Estimates, from a fitted model

Columns: ML-estimated melting point [kelvin]; ML-estimated atomic volume Ω [Å³/atom]; ML-estimated coefficient of thermal expansion [10⁻⁶/K]; ML-estimated highest optical phonon frequency [cm⁻¹]
Y4Bi3 is 2018, 28.7, 13, 184
Na2PtI6 is 666, 35.9, 36, 191
Bi2As4S13 is 740, 23.4, 16, 472
Ag5TlO4 is 999, 15.65, 13, 503
Ag2Ti3O7 is 1496, 12.04, 8, 783
Dy2ZnGe2 is 1796, 20.9, 13, 237
Te3Bi4Pb is 806, 33.7, 17, 121
Sn1.8In0.2Pt is 1172, 21.8, 13, 177
SnAs2O6 is 1032, 13.93, 14, 880
CFN is 194, 15.10, 33, 2383
Al3As is 975, 19.25, 13, 373
K3HoS3 is 1315, 29.5, 23, 290
Zr2V3Br9O7 is 759, 23.8, 19, 905
ClPd2 is 973, 17.68, 18, 277
ScMg2 is 1175, 23.2, 17, 278
Ba2LaNbN4 is 1873, 19.29, 11, 791
HfIn2 is 1424, 21.8, 14, 171
KFe5F16 is 973, 13.54, 17, 648
Ag2MgGeS4 is 1169, 22.1, 5.7, 409
EuGa3 is 1119, 21.4, 18, 208
CuFe2S3I (F-43m) is 1096, 21.1, 13, 402
Al2CrO6 is 1350, 11.61, 8, 1008
AlSi2 is 970, 17.44, 11, 421
Rb3Nb8O16 is 1973, 13.94, 9, 740
KSeTiN is 1355, 20.7, 18, 746
C2FeTm is 1976, 11.74, 9, 1026
Hf2Mn is 1684, 18.67, 10, 238
SnCdS2 is 1009, 23.2, 15, 280
KSmGeS4 is 1271, 25.7, 18, 416
LaDy3Se6 is 1839, 25.9, 12, 216
Eu26In9Ni8 is 923, 30.7, 21, 152
Sb0.75Sn0.25 is 695, 29.4, 15, 140